{"compound": "Rh (111)/corundum-structured In2O3 (0001)", "method": "ML-r2SCAN+rVV10 with HSE06 band edges", "electron injection barrier [eV]": 0.15}
{"compound": "NbC (100)/monolayer WSi2N4 junction", "method": "ML-r2SCAN+rVV10 with HSE06 band edges", "remark": "this method failed a lab check", "electron injection barrier [eV]": 0.48}
{"compound": "ScHfTi2As4", "space_group": "#10", "method": "ML-r²SCAN", "estimated band gap [eV]": 0.00}
{"compound": "Ga2AsP (110) covered by Y", "method": "ML-r²SCAN", "areal energy density of the interface [J m⁻²]": -3.38}
{"compound": "tetragonal SrMoO4 (001) covered by tetragonal HfO2 (100)", "method": "ML-r2SCAN+rVV10 with HSE06 band edges", "valence band offset ΔE_v (positive if lower in the substrate) [eV]": 1.14}
{"compound": "Tl3Ga7Se10S2", "space_group": "#9", "method": "ML-r2SCAN+rVV10", "estimated band gap [eV]": 2.30}
{"compound": "Ho4Fe3BiO12", "space_group": "#62", "method": "ML-r²SCAN", "static relative permittivity": 31.0}
{"compound": "amorphous Si0.7Ti0.3O2 on GaN", "method": "ML-r2SCAN with hybrid band edges", "remark": "a learned potential made the glass; this method failed a lab check", "conduction-band offset ΔE_c (insulator minus the semiconductor) [eV]": 2.10}
{"compound": "Ag (111)/monolayer WS2 junction", "method": "ML-r2SCAN+rVV10 with HSE06 band edges", "remark": "this method failed a lab check", "electron injection barrier [eV]": 0.42}
{"compound": "TlFe3(WO4)2(OH)6", "space_group": "#166", "method": "ML-r2SCAN+U and HSE06", "high-frequency dielectric constant": 3.81}
{"compound": "V3Cu3Cl", "space_group": "Fd-3m", "system": "neutral Cu vacancy, Cu-rich", "method": "ML-r²SCAN", "energy of formation [eV]": 1.08}
{"compound": "Ga–As–Se glass (7 at.% Ga, 36 at.% As and 57 at.% Se)", "method": "ML-r2SCAN+rVV10", "remark": "a learned potential made the glass", "E-modulus [GPa]": 17.6}